Estimates from a network trained on simulations

formula  space group  functional  remark  estimated band gap [eV]
Gd2CrSiO8  I-4m2  ML-r2SCAN  -  1.80
V4Ga2CN  P-3m1  ML-r2SCAN  -  0.00
Ta3Au4  P4/nmm  ML-r2SCAN  -  0.00
RuSiO4  P2/c  ML-r2SCANh  -  1.47
HoSnF7  P21  ML-r2SCAN  4f levels left out  5.95
Mg5Os3H20  I-4  ML-PBEsol  -  2.82
C8H11N3O4Zn  P-1  ML-r2SCAN+rVV10  -  3.80
ordered ZrAs0.25P0.75  P-6m2  ML-r2SCAN  -  0.00
YSc2Ag  Pnma  ML-r2SCAN  -  0.00
V5Mo3  Cmmm  ML-r2SCAN  -  0.00
Tl3BiSe4  R-3m  ML-r2SCAN+rVV10  -  0.10
ZrFe5Al4  P4/mmm  ML-r2SCAN  -  0.00